Q: What does an ML model of the study of a defect (r²SCAN, against HSE06's band edges) give for a Pm dopant on a Ca site in CaLu₄O₇ [C2/c] (remark: further charges may be stable)?
A: The formation energy of the defect with the Fermi level at mid-gap, under growth conditions that favour it is -1.49 eV.

Q: What does ML-r²SCAN+rVV10 with HSE06 band edges give for the Rh interstitial in Cu₆NbVTe₈ [P4̄2m] (at the allowed chemical potentials that minimize its formation energy) (remark: further charges may be stable)?
A: The energy of defect formation with the Fermi level at the gap centre is 1.56 eV.

Task: estimate the ML model of the study of a defect (r²SCAN+rVV10, against HSE06's band edges) result for interstitial Ag in Bi2OS2 [P4/nmm] (remark: further charges may be stable).
Answer: formation energy of the defect with the Fermi level at mid-gap, under growth conditions that favour it 0.90 eV

Q: What does ML-r²SCAN with HSE06 band edges give for a Co dopant on a Zn site in ZnAl₁₀O₁₆ [R3m] (at the allowed chemical potentials that minimize its formation energy) (remark: further charges may be stable)?
A: The energy of defect formation with the Fermi level at the gap centre is 0.12 eV.